Surrogate-model predictions

3C-SiC, Nb(i) in the 0 charge state
functional: ML-HSE06
activation energy for migration: 1.92 eV